Surrogate-model predictions

Q: What does surrogate HSE06 hybrid DFT give for an interstitial iron atom adjacent to fluorine on the oxygen site in monoclinic hafnium oxide [P21/c]?
A: The binding energy (F(O)• + Fe(i)• ⇌ (F(O)–Fe(i))••, energy cost of separating the pair) is -0.17 eV.